Estimated by a model fitted to DFT

α-Al2O3, Zn at a site normally held by Al and Ag at a site normally held by Al on neighbouring sites; estimated HSE06; binding energy evaluated at the valence band's top: -0.17 eV
C [Fd-3m], lithium atom at an interstitial site beside aluminum replacing a carbon atom; estimated HSE06; binding energy (positive if they attract) (between neutral defects): 5.63 eV
silicon, single N atom replacing Si as a nearest neighbour of the Fe_i defect; ML-HSE06; binding energy (positive if they attract) (between neutral defects): 1.31 eV
m-ZrO2, Cd_Zr-Si_Zr complex; ML-HSE06; binding energy for Cd_Zr(-2) + Si_Zr(0) → Cd_Zr–Si_Zr(-2): 0.63 eV
InGaZnO4 [P2/m], Re_Zn-O_i complex, an ordered alloy; ML-predicted HSE06; binding energy (positive if they attract) (Re_Zn(+1) + O_i(0) → Re_Zn–O_i(+1)): 1.85 eV
wurtzite ZnO, Fe_Zn-Li_Zn complex; ML-predicted HSE06; neutral binding energy: 2.25 eV
zinc-blende InP, 1NN complex of the Nb-on-In substitution with a single Ga atom replacing P; estimated HSE06; binding energy of the +1 complex: 1.23 eV
germanium, substitutional bismuth on the germanium sublattice next to a sodium interstitial; ML-predicted HSE06; binding energy (positive if they attract) (Bi_Ge(+1) + Na_i(+1) → Bi_Ge–Na_i(+2)): -0.26 eV
2H-WS2 [P63/mmc], Lu on W's site next to Si on W's site; surrogate HSE06; binding energy, neutral complex from neutral partners: 0.37 eV
monoclinic HfO2, Na_Hf substitutional defect as a nearest neighbour of Mg at a site normally held by Hf; ML-predicted HSE06; pair binding energy at total charge -1: 1.17 eV
zinc-blende AlAs, sodium interstitial beside a C_As substitution; ML-estimated HSE06; binding energy with pair and constituents neutral: 2.49 eV
bulk 2H-WSe2, nearest-neighbor pair of a missing W atom and Al on the W site; estimated HSE06; neutral binding energy: 1.34 eV
zinc-blende GaAs, Mg_Ga substitutional defect paired with C substituting for As at nearest-neighbour distance; ML-estimated HSE06; binding energy (positive if they attract) (C_As(-1) + Mg_Ga(-1) → C_As–Mg_Ga(-2)): -0.15 eV
hexagonal BN, Nb atom occupying a B site paired with W at a B site; ML-HSE06; charge-conserving binding energy for Nb_B(0) + W_B(0) → Nb_B–W_B(0): 1.41 eV
Hf0.5Zr0.5O2 in hafnia's polar orthorhombic form, with Hf and Zr in alternate (001) planes, complex of tungsten replacing a hafnium atom and a copper interstitial; ML-predicted HSE06; energy gain upon W_Hf(+1) + Cu_i(+1) → W_Hf–Cu_i(+2): 0.28 eV
zinc-blende SiGe, complex of B at a Ge site and substitutional Cu on the Si sublattice, an ordered alloy; surrogate HSE06; binding energy (positive if they attract) (B_Ge(-1) + Cu_Si(-1) → B_Ge–Cu_Si(-2)): -0.28 eV